Surrogate-model predictions

SnO, Te_O with a neighbouring V_O in the +2 charge state, tetragonal | ML-HSE06 | migration enthalpy: 1.91 eV
ZrO2, diffusing W interstitials carrying total charge +6, tetragonal | ML-r2SCAN | activation energy for migration: 2.65 eV
GaP [F-43m], migration of interstitial W, zinc-blende, charge +4 | surrogate r2SCAN | rate-limiting migration barrier: 1.89 eV
diamond, mobile interstitial Mg in charge state 0 | surrogate HSE06 | rate-limiting migration barrier: 2.02 eV
ZnTe, Hf interstitial carrying total charge +1, zinc-blende | estimated HSE06 | diffusion barrier: 1.76 eV
cuprite cuprous oxide [Pn-3m], migration of the vanadium interstitial, +1 charge state | estimated HSE06 | migration barrier: 0.8 eV
rock-salt MgO, Ge(i) with charge -2 | estimated r2SCAN | migration barrier: 1.23 eV
rock-salt TaC, vacancy-assisted As on C sites (with V_C) | ML-predicted r2SCAN | kinetic barrier to long-range diffusion: 4.02 eV
Si2N2O [Cmc21], Pt migration by the interstitial mechanism, orthorhombic, charge +1 | ML-r2SCAN | migration barrier: 0.63 eV
YF3, +3 state of As atom at an interstitial site, orthorhombic | ML-predicted r2SCAN | long-range migration barrier: 1.63 eV
hafnon, HfSiO4, interstitial Ag with charge +2 | ML-predicted r2SCAN | migration barrier: 0.31 eV
ZrSiO4 [I41/amd], Hf migration by the interstitial mechanism, zircon-type, charge +2 | ML-estimated HSE06 | energy barrier for diffusion (excluding formation): 0.56 eV